Calculated results with some random noise added

The Si-on-B substitution paired with a single Si atom replacing B at nearest-neighbour distance in hexagonal BN was studied in approximate HSE06, where its E(+2/+1) − E_VBM equals 2.74 eV.